Estimated by a model fitted to DFT

Within surrogate r2SCAN+rVV10, orthorhombic IrGe(011) with a fcc Rh(111) overlayer is found to have a work of separation of 3.5 J/m².
hexagonal LaZn5(11-21) with a hexagonal Mg(10-10) overlayer was studied in surrogate r2SCAN+rVV10, where its work of separation equals 1.8 J/m².
Within surrogate r2SCAN+rVV10, foordite SnNb2O6(001) with a tetragonal Ta2Si(112) overlayer (remark: this method failed a lab check: work of separation) is found to have a work of separation of 2.5 J/m².
Within surrogate r2SCAN+rVV10, I4/mmm La2BiO2(103) on I4/mmm La2O2Te(103) (remark: this method failed a lab check: work of separation) is found to have a work of separation of 1.6 J/m².
Within surrogate r2SCAN+rVV10, Ag(001) on Ti2N(110) (anti-rutile structure) (remark: this method has passed no lab check, and failed one on pairs that react) is found to have a work of separation of 2.6 J/m².
Within surrogate r2SCAN+rVV10, cubic CoSi(110) with an orthorhombic FeAl6(100) overlayer is found to have a work of separation of 3 J/m².
the La(001)/tugarinovite-structured MoO2(010) interface was studied in surrogate r2SCAN+rVV10 (remark: this method has passed no lab check, and failed one on pairs that react), where its work of separation equals 3 J/m².
Within surrogate r2SCAN+rVV10, cubic Ge(111) with a tetragonal Sn(101) overlayer (remark: this method failed a lab check: work of separation) is found to have a work of separation of 1.5 J/m².
trigonal ZrSe2(0001) with a hexagonal Hf2S(10-12) overlayer was studied in surrogate r2SCAN+rVV10 (remark: this method failed a lab check: work of separation), where its work of separation equals 2 J/m².
Pm-3m TmIn3(100) on F-43m ScPdSb(100) was studied in surrogate r2SCAN+rVV10 (remark: this method failed a lab check: work of separation), where its work of separation equals 2.1 J/m².
Within surrogate r2SCAN+rVV10, tetragonal TiAl3(101) with a monoclinic CuAl(11-2) overlayer is found to have a work of separation of 3.1 J/m².
Within surrogate r2SCAN+rVV10, CsCl-type NdZn(111) with a fcc Pd(100) overlayer is found to have a work of separation of 4.1 J/m².
Fm-3m Au(100) on Pa-3 PtAs2(110) was studied in surrogate r2SCAN+rVV10 (remark: this method failed a lab check: work of separation), where its work of separation equals 2 J/m².
B2 VTc(111) with a β-Mo2N(001) overlayer was studied in surrogate r2SCAN+rVV10, where its work of separation equals 4.3 J/m².
Within surrogate r2SCAN+rVV10, 4H-CdBr2(0001) with a cubic TiIr3(110) overlayer (remark: this method failed a lab check: work of separation) is found to have a work of separation of 0.6 J/m².
Within surrogate r2SCAN+rVV10, tetragonal WB(001) with a WC-type MoP(10-10) overlayer is found to have a work of separation of 2.9 J/m².